A machine-learned model estimated all of the following values to approximate the stated functional; they are not calculations or measurements. Some random noise has been added.

The surrogate r2SCAN number for the impurity-modified work of separation of the Pd(001)/SnO2(110) (rutile structure) boundary decorated with B at an areal density of 11.6 nm^-2 (remark: not checked against measurements) is 1.48 J/m2.
When an extra Cl atom between lattice sites at the interface that Si(001) forms with amorphous Y0.8Al0.2O1.5 (remark: an idealized interface; a learned potential made the glass) is treated with surrogate r2SCAN, the interfacial segregation energy is about -5.6 eV.
The predicted sequential binding energy (energy with which the preformed neutral cluster holds one further neutral interstitial) for the complex formed when the Cl interstitial joins a cluster of three S substituted next to a vacancy in silicon, using surrogate HSE06, is about 4.2 eV.
The defect-pair binding energy that surrogate HSE06 assigns to Cu on a host lattice site and Ga on the Ge sublattice side by side in germanium (remark: all defects neutral) is 0.16 eV.
For the bulk-to-interface transfer energy (dopant energy at the best interface site minus that in the semiconductor) for substitutional N on the Si site placed at the EuSi2-on-SiGe(001) interface (remark: an idealized interface), the surrogate r2SCAN value is -1.19 eV.
Here the segregation energy for an extra Ti atom between lattice sites at the interface of amorphous Al0.6Si0.4O1.7 on Si(001) (remark: an idealized interface; a learned potential made the glass) is given by surrogate r2SCAN as about 0.0 eV.
We report the surrogate HSE06 trap binding energy (last interstitial only, all species neutral, positive if trapped) for an extra Fe atom between lattice sites trapped by a monovacancy with four Te substituted in its first shell in Ge as 1.2 eV.
Here the complex binding energy (sum of the two neutral formation energies minus that of the neutral pair) for rutile SnO2 with an interstitial C atom sitting right next to an interstitial Sc atom is given by surrogate HSE06 as about 1.5 eV.
Here the relaxed separation work for the TiAl(101)/TaB(111) (CrB structure) interface with B at 2.5 atoms per nm² (remark: this method has passed no lab check, and failed one on pairs that react) is given by surrogate r2SCAN+rVV10 as about 3.9 J/m2.
Surrogate r2SCAN predicts the bulk-to-interface transfer energy (dopant energy at the best interface site minus that in the semiconductor) for In on the Si sublattice at the interface between VSi2 and SiGe(001) (remark: an idealized interface) to be -1.0 eV.
The surrogate HSE06 prediction for the binding energy (neutral pair relative to its separate neutral parts, positive if bound) of an interstitial Cl atom directly beside an extra Pt atom between lattice sites in ZnS (F-43m) is about 2.6 eV.
Q: What is the surrogate HSE06 binding energy (energy released when two neutral defects form a neutral pair) for the 1NN complex of Pd at an interstitial site with the Fe-on-Si substitution in Si (Fd-3m)? A: about 1.5 eV.
In this work, the relaxed film-substrate work of separation for an overlayer of Pb(001) on lithium niobate-type LiNbO3(11-20) with 8.6e14 H atoms per square centimetre at the buried interface (remark: this method failed a lab check: a work of adhesion's change between two substrates) at the surrogate r2SCAN+rVV10 level is 0.4 J/m².
For silicon containing the Ta_i defect attached to a complex of one vacancy and two Sn on adjoining lattice sites (remark: all defects neutral), the surrogate HSE06 interstitial-to-cluster binding energy is 2.3 eV.
